amorphous La50Sb50 oxynitride with 13% N / ML-DFT (r2SCAN) (remark: a learned potential made the glass) / predicted gap with tail states: 2.70 eV
Zn9Co3Os4O32 [Pm] / ML-DFT (r2SCAN) / shear modulus: 50 GPa
Mg2Fe3Ni17Te2 [P6/mmm] / ML-DFT (r2SCAN) / bulk modulus: 141 GPa
orthorhombic perovskite-type NaTaO3 (120) with a La (001) overlayer / ML-r2SCAN+rVV10 with HSE06 band edges / electron barrier: -0.15 eV
Se-Sb-Te-S glass (34 at.% Sb, 25 at.% Te and 6 at.% S, balance Se) / ML-hybrid DFT (HSE06) (remark: a learned potential made the glass) / predicted gap without tail states: 1.47 eV
CaLaPtZn [Amm2] / ML-DFT (r2SCAN) / shear modulus: 19.8 GPa
amorphous Nb53Bi32Al15 oxynitride with 50% N / ML-r2SCAN+rVV10 (remark: a learned potential made the glass) / Young's modulus: 96 GPa
Cmcm ScGe2(001) on P63/mmc Ru(0001) / ML-r2SCAN+rVV10 (remark: this method failed a lab check) / work of separation: 3.85 J/m²
Sc3WN5 [Pnma] / ML-DFT (r2SCAN) / mean linear thermal expansion at 300 K: 6.8 ppm/K
Ba3Ag electrode on amorphous SiO2 / ML-DFT (r2SCAN) (remark: a learned potential made the glass) / unrelaxed work of separation: 2.73 J/m²
Sc4CuZn [I4mm] / ML-DFT (PBEsol) / phonon-limited resistivity at 300 K: 64 μΩ cm
KNaMg3O4 [Cc] / ML-hybrid DFT (HSE06) / predicted band gap: 4.41 eV
Ti(0001) on NaTaO3(001) (orthorhombic perovskite structure) / ML-r2SCAN+rVV10 with HSE06 band edges / electron barrier: 0.01 eV
Ra2AsCl(11-20) surface [R-3m] / ML-r2SCAN+rVV10 / surface energy: 0.55 J/m2
Co2CaIn(1 1 0) surface [Fm-3m] / ML-DFT (r2SCAN) / work function: 3.18 eV
TiCaMg [Cmcm] / ML-DFT (r2SCAN) / predicted band gap: 0.00 eV